# Surrogate-model predictions for real and hypothetical materials

We ran ML-r²SCAN on a-GaYON (36.9 at.% Ga, 7.6 at.% Y, 33.3 at.% O and 22.2 at.% N) (remark: a learned potential made the glass) and found that its formation energy is -1.80 eV/atom.